Surrogate-model predictions

## antiperovskite Ti₃AlC(100)/zinc-blende ZnTe(110)
surrogate r2SCAN+rVV10 results
remark: this method failed a lab check: work of separation
work of separation (WoS): 1.51 J m⁻²

## monoclinic TaSe₃(001)/rhombohedral KErS₂(0001)
surrogate r2SCAN+rVV10 results
remark: this method failed a lab check: work of separation
work of separation (WoS): 0.37 J m⁻²

## monoclinic NdCuS₂(001)/cubic ZrO₂(111)
surrogate r2SCAN+rVV10 results
work of separation (WoS): 0.84 J m⁻²

## Cmcm ZrSi(010) on Im-3m Ta(110)
surrogate r2SCAN+rVV10 results
work of separation (WoS): 4.73 J m⁻²